Predictions of a model fitted to DFT for known or invented materials:

We ran ML-r2SCAN+rVV10 with HSE06 band edges on a film of Au(001) on ScN(001) and found that its electron barrier height is 0.15 eV.
We ran ML-r2SCAN+rVV10 with HSE06 band edges on a film of Hf(0001) on ZnGa2O4(001) and found that its electron barrier height is 0.23 eV.
We ran ML-r2SCAN+rVV10 with HSE06 band edges on a film of CoAl(110) on Si-terminated La2SiO5(010) and found that its electron barrier height is 2.18 eV.
When a film of Co(0001) on LiNbO3(11−20) is calculated with ML-r2SCAN+rVV10 with HSE06 band edges, the electron barrier height is 1.05 eV.
We ran ML-r2SCAN+rVV10 with HSE06 band edges on a film of Ti(0001) on YVO4(100) and found that its electron barrier height is 0.36 eV.
When a film of Fe(110) on LiTaO3(11−20) is calculated with ML-r2SCAN+rVV10 with HSE06 band edges, the electron barrier height is 1.28 eV.
We ran ML-r2SCAN+rVV10 with HSE06 band edges on Pt(111) on BeO(10−10) (wurtzite structure) and found that its electron barrier height is 6.16 eV.
When a film of TiN(001) on 4H-structured SiC(10−10) is calculated with ML-r2SCAN+rVV10 with HSE06 band edges, the electron barrier height is 1.59 eV.
We ran ML-r2SCAN+rVV10 with HSE06 band edges on Os(0001) on BeAl2O4(101) (olivine structure) and found that its electron barrier height is 4.80 eV.
When a film of Pd(111) on MgTiO3(10−14) is calculated with ML-r2SCAN+rVV10 with HSE06 band edges, the electron barrier height is 1.75 eV.
When a film of Ir(111) on CaO(001) is calculated with ML-r2SCAN+rVV10 with HSE06 band edges, the electron barrier height is 3.26 eV.
When a film of Cu(001) on BaO(110) is calculated with ML-r2SCAN+rVV10 with HSE06 band edges, the electron barrier height is 0.76 eV.
We ran ML-r2SCAN+rVV10 with HSE06 band edges on a film of Cu(001) on CaTiO3(001) and found that its electron barrier height is 0.22 eV.
When a film of Pb(001) on Li2SiO3(100) is calculated with ML-r2SCAN+rVV10 with HSE06 band edges, the electron barrier height is 3.68 eV.
We ran ML-r2SCAN+rVV10 with HSE06 band edges on a film of Be(0001) on Ta2O5(100) and found that its electron barrier height is 0.76 eV.
When a film of Au(111) on ZnF2(110) is calculated with ML-r2SCAN+rVV10 with HSE06 band edges, the electron barrier height is 1.50 eV.